Machine-learning estimates (not first-principles results).

With ML-r²SCAN, we obtain for In5Pd4Hf in Pn-3m, #224 a states at Fermi level with spin-orbit coupling of 0.378 per eV per atom. Calculations on Sm2Zn3Ge3Rh4 in P-62m, #189 with ML-r2SCAN+rVV10 yield a states at Fermi level with spin-orbit coupling of 0.437 per eV per atom.